Estimates from a network trained on simulations for real and hypothetical materials (not simulated directly):

trigonal RaLaYMnS5 in P3m1, #156 by ML-r²SCAN and r²SCAN+rVV10 → reflectance below the gap 0.171
trigonal CsNa2Ti30Mo6N39 in P-3, #147 by ML-DFT-r2SCAN → volume 10.6 Å³/atom